Predictions of a model fitted to DFT for known or invented materials (not simulated directly):

1. triclinic Fe3Ni2O18Sb3Zn4 in P-1: ML-r2SCAN+U effective mass of electrons 3.8 mₑ
2. monoclinic Cl4Cs2I2Nb in C2/c: ML-r2SCAN+rVV10 effective mass of electrons 3.7 mₑ
3. cubic As4Si3 in P-43m: ML-r2SCAN+rVV10 effective mass of electrons 0.33 mₑ
4. monoclinic Cs2F7Tc in C2/c: ML-DFT (r2SCAN) effective mass of electrons 46 mₑ
5. tetragonal Al4Ca4Li2O15SiZn2 in I-4: ML-DFT (r2SCAN) effective mass of electrons 0.48 mₑ
6. tetragonal Cd4In2MnTe8 in I-4m2: ML-r2SCAN+rVV10 effective mass of electrons 0.152 mₑ
7. orthorhombic BaCr2Se4 in Pnma: ML-r2SCAN+rVV10 effective mass of electrons 0.93 mₑ
8. monoclinic Eu(CH3ON)2(HCO2)3 in C2: ML-DFT (r2SCAN) effective mass of electrons 31 mₑ